However they are worded, all statements below give machine-learned estimates of the named method's results, not calculations or measurements. Some random noise has been added.

For the interfacial work of separation for delafossite-type PdCoO2(01-12) covered first with C at an areal density of 13.1 nm^-2 and then with Ru(0001) (remark: not checked against measurements), the estimated r2SCAN value is 1.6 J/m².
Result for a complex of Cr at a site normally held by Ge and a single N atom replacing Ge at nearest-neighbour separation in germanium, estimated HSE06 level, neutral-pair binding energy (positive when the pair is more stable than its separate neutral parts): 2.4 eV.
Going by estimated r2SCAN, the work of adhesion (energy per area to part the interface into relaxed surfaces, leaving the impurity where the energy is lower) for an interface holding S impurities at 7.3e14 cm⁻² between Cd(0001) and FeSi-type RhSi(001) (remark: not checked against measurements) should be 0.56 J/m².
For the first-neighbour pair formed by Se occupying one Ge site and substitutional Zn in Ge (Fd-3m), the neutral complex binding energy expected from estimated HSE06 is 1.9 eV.
Based on estimated HSE06, the binding energy for a substitutional P atom and the Ag_i defect side by side in germanium (remark: all defects neutral) is estimated at about 0.4 eV.
